According to ML-r2SCAN+rVV10, monolayer MoSi2N4 on Ti2CCl2 has an unrelaxed separation energy per unit area of 0.29 J/m^2.

At the ML-r2SCAN+rVV10 level, the zirconium(0001)/monolayer MoSSe (S side down) contact shows an unrelaxed separation energy per unit area of 3.19 J/m^2.